Estimated by a model fitted to DFT

LuIr₂(100) [Fd3̄m] on top of Cu₃NbS₄(100) [P4̄3m]; ML-estimated r²SCAN+rVV10 (remark: this method failed a lab check: work of separation); ideal work of separation 2.14 J m⁻²
HoTl(111) [Pm3̄m] on top of Au(111) [Fm3̄m]; ML-estimated r²SCAN+rVV10; ideal work of separation 2.48 J m⁻²
BaMoO₃(100) [Pm3̄m] on top of BaCu₂O₂(001) [I4₁/amd]; ML-estimated r²SCAN+rVV10 (remark: this method failed a lab check: work of separation); ideal work of separation 2.53 J m⁻²
CaAg(010) [Cmcm] on top of YPtSb(110) [F4̄3m]; ML-estimated r²SCAN+rVV10 (remark: this method failed a lab check: work of separation); ideal work of separation 1.61 J m⁻²
ZrO₂(100) [P4₂/nmc] on top of MgPdF₆(011̄2) [R3̄]; ML-estimated r²SCAN+rVV10; ideal work of separation 0.86 J m⁻²
Na(110) on top of Ti-terminated Ti₂AlN(0001) (211 MAX structure); ML-estimated r²SCAN+rVV10 (remark: this method has passed no lab check, and failed one on pairs that react); ideal work of separation 1.57 J m⁻²
Fe(110) [Im3̄m] on top of MgAg(100) [Pm3̄m]; ML-estimated r²SCAN+rVV10; ideal work of separation 2.83 J m⁻²
Cu(100) [Fm3̄m] on top of V₃Sn(111) [Pm3̄n]; ML-estimated r²SCAN+rVV10; ideal work of separation 3.36 J m⁻²